# Predictions of a model fitted to DFT

Compound	Space group	Functional	Effective electron mass in the c direction [m_0]
Ga$_2$P$_2$N$_2$Br$_4$Cl$_6$	Cmce	ML-r²SCAN+rVV10	4
potassium lithium phosphide K$_3$LiP$_4$	Pnma	ML-r2SCAN meta-GGA	1.8
francium samarium oxide FrSmO$_2$	P6$_3$/mmc	ML-r2SCAN meta-GGA	0.6
GeCoVF$_6$	P$\bar{3}$1c	ML-r²SCAN+U	13
calcium platinum oxide Ca$_4$PtO$_6$	R$\bar{3}$c	ML-r2SCAN meta-GGA	3
AgCaSeF	P4/nmm	ML-r2SCAN meta-GGA	0.3
PbBAsO5	P31	ML-r2SCAN meta-GGA	0.6
scandium bismuth sulfide Sc$_3$BiS$_6$	R$\bar{3}$	ML-r²SCAN+rVV10	1.5
rubidium praseodymium zinc telluride RbPrZnTe$_3$	Cmcm	ML-r²SCAN+rVV10	1.2
Ta$_3$O$_7$I	Pnma	ML-r2SCAN meta-GGA	0.8
indium chloride InCl$_2$	Pnna	ML-r²SCAN+rVV10	0.8
thallium gallium aluminum arsenide TlGaAl$_2$As$_4$	Pmn2$_1$	ML-r²SCAN+rVV10	0.11
C$_7$H$_5$I$_2$NSe	P2$_1$2$_1$2$_1$	ML-r²SCAN+rVV10	4
AuSi3P4	I-42m	ML-r2SCAN meta-GGA	0.6
BeSeO$_4$	Cmcm	ML-r2SCAN meta-GGA	0.6
FeLi$_{20}$Ge$_3$Sb$_8$S$_{26}$	I$\bar{4}$2m	ML-r2SCAN meta-GGA	1.7
MnTiAs2O8	I-4m2	ML-r2SCAN meta-GGA	2.5
tin tantalum oxide SnTa$_4$O$_{11}$	P2/c	ML-r2SCAN meta-GGA	1.8
LiLaCu2O4	P4/mmm	ML-r2SCAN meta-GGA	9
La$_2$SrSe$_2$S$_2$	Ama2	ML-r²SCAN+rVV10	0.7
Sn$_3$Sb$_8$Te$_{12}$PbSe$_4$	C2	ML-r²SCAN+rVV10	0.3
Ge$_3$Cl$_4$	Fmm2	ML-r²SCAN+U	0.8
sodium bismuth oxide NaBiO$_2$	Ibam	ML-r²SCAN+rVV10	0.4
KY2InS4	Cmcm	ML-r2SCAN meta-GGA	2.5
francium lithium bismuth hydride Fr$_2$LiBiH$_6$	P$\bar{3}$m1	ML-r2SCAN meta-GGA	0.6
Ga$_2$Te$_2$Se	Cc	ML-r²SCAN+rVV10	0.3
Rh$_3$Co$_9$Mn$_4$Na$_{12}$O$_{32}$	R$\bar{3}$m	ML-r2SCAN meta-GGA	5
VScYNO$_8$	I$\bar{4}$m2	ML-r2SCAN meta-GGA	3
Na$_7$AsN$_4$	P4$_2$/nmc	ML-r2SCAN meta-GGA	0.3
francium potassium silver antimonide FrK$_2$Ag$_3$Sb$_2$	R$\bar{3}$m	ML-r²SCAN+rVV10	0.5
Zr$_8$PoO$_8$Se$_7$	R3	ML-r2SCAN meta-GGA	1.6
CuCo$_3$H$_2$V$_3$O$_{12}$	P$\bar{1}$	ML-r²SCAN+U	13